CoP1.8As1.2 (space group Im-3)'s room-temperature ML-estimated lattice part of the thermal conductivity is 59 W/m·K.
For the model, RuGe0.61In2Te0.39 gets an ML-estimated κ_L of 1.0 W/(m K).